Surrogate-model predictions

formula	method	remark	ideal work of separation [J m⁻²]
Al(111)/Rh(100) junction	ML-estimated r²SCAN+rVV10	-	5.33
Hf3Te2(001)/MgCN2(01-12) junction	ML-estimated r²SCAN+rVV10	this method failed a lab check: work of separation	0.34
Pm-3m AuZn(100) on Pnma PbBr2(001)	ML-estimated r²SCAN+rVV10	this method failed a lab check: work of separation	0.58
Tl2PtCl6(100)/HgI2(001) junction	ML-estimated r²SCAN+rVV10	-	0.15
Pnma Cr3C2(101) on P63/mmc Ti2GaC(0001)	ML-estimated r²SCAN+rVV10	-	5.36
monoclinic MoO2(010)/BeO(0001)A junction	ML-estimated r²SCAN+rVV10	this method failed a lab check: work of separation	3.99
Y2BiO2(101)/Zr5Si3(0001) junction	ML-estimated r²SCAN+rVV10	-	2.31
AgGaS2(101)/Ag3PO4(110) junction	ML-estimated r²SCAN+rVV10	-	0.81